According to ML-r2SCAN, amorphous Co₈₁Si₇B₁₂ (at.%) (remark: a learned potential made the glass) has a density of 8.26 g/cm³. At the ML-r2SCAN with HSE06 band edges level, the Pb_Tl defect in TaTlS₃ [Pnma] (in the growth that favours it most) (remark: further charges may be stable) shows a formation energy with Fermi level in mid gap of -0.27 eV. According to ML-r2SCAN+rVV10 with HSE06 band edges, Sb (0001) deposited on ScPO₄ (100) has an electron barrier of 2.07 eV. At the ML-r2SCAN level, amorphous SiO₂/HfO₂ with a mixed-oxide dipole layer (50% Ge, 50% Zr, 3.6×10¹⁴ cations/cm²) (remark: a learned potential made the glass; this method failed a lab check; the HfO2 is largely crystalline) shows a threshold shift of -0.083 V. According to ML-r2SCAN, Er and Tl on each other's sites in Ga₂TlEr₅ [I4/mcm] (charge: 0) has an energy to exchange two nearby atoms of 2.25 eV. At the ML-r2SCAN level, the Vac_O⁰ defect in PbRb₂O₂ [P1̄] (O-rich) shows a formation energy of 3.53 eV. At the ML-r2SCAN level, the cadmium silicon phosphide(010) surface [Pna2₁] shows an ionization potential of 5.70 eV. At the ML-r2SCAN level, Rb9Al4P3Se3O15 [P-1] shows a mean electron effective mass of 0.54 electron masses. According to ML-r2SCAN, largely disordered AuTl on amorphous Al2O3 with 4.5 O/nm² between them (remark: a learned potential made the glass; this method failed a lab check) has an effective work function of 5.39 eV. At the ML-r2SCAN level, the NiCs₂Si₄(110) surface [Cmcm] shows an ionization potential of 2.19 eV. At the ML-r2SCAN+rVV10 level, the Sn₄Ti₇(131) surface [C2/m] shows a work function of 4.29 eV. At the ML-PBEsol level, SnPd₂Al [Fm3̄m] shows an estimated band gap of 0.00 eV. According to ML-HSE06 + spin-orbit coupling, the InAsP (12.5% P)/In₀.₂₅Al₀.₄₃₇₅Ga₀.₃₁₂₅As₀.₂₅P₀.₃₁₂₅Sb₀.₄₃₇₅ heterojunction, strained to InAs (001) (remark: this method failed a lab check) has an electron barrier from the first layer into the second of 0.87 eV. According to ML-r2SCAN, amorphous Si₀.₄₉Al₀.₄₃Sc₀.₀₈O₁.₀₆N₀.₄₆ (remark: a learned potential made the glass) has a formation energy of -2.44 eV/atom. At the ML model of a learned potential level, amorphous Ga₁₃Si₅As₁₄Se₆₈ (at.%) shows a density of 4.18 g/cm³. At the ML-r2SCAN level, SnPd₂LaAs [P4/nmm] shows a plasma frequency of 4.20 eV.